Compound	Space group	System	Theory	Remark	Result
amorphous Hf46Zr41Y13 oxide	-	-	ML-r2SCAN with HSE06's shift	a learned potential made the glass; this method failed a lab check	estimated Tauc gap 5.25 eV
CoRe3	Pmmn	(001) slab	an ML model of the study of adsorption in HSE06+D4 (starting from r2SCAN's structures)	-	ΔE_ads(CO) at the HSE06-D4 level -2.36 eV
W2Sr3O9	R-3c	-	ML-r2SCAN meta-GGA	-	lattice contribution to the thermal conductivity at 300 K (directional average, single isotope per element, r2SCAN + BTE) 1.31 W/m·K
non-crystalline Ti–Al–O (31.1 at.% Ti, 2.7 at.% Al and 66.2 at.% O)	-	-	ML-r2SCAN meta-GGA	a learned potential made the glass	static dielectric constant ε0 29.6